A fitted model's guesses for real and hypothetical materials

formula, symmetry, case, functional, formation energy [eV]
Sr3WO6, "C2, monoclinic", "v_O⁰, O-rich", ML-r2SCAN, 5.88
La3Si4N2, "Immm, orthorhombic", "v_N⁰, N-rich", ML-r2SCAN, 2.52
Rb2Cu(H2As2O7)2·2H2O, "P-1, triclinic", "v_O⁰, O-rich", ML-r2SCAN, 1.59
Ge3TeSe2, "P-3m1, trigonal", "v_Te⁰, Te-rich", ML-r2SCAN+rVV10, 1.71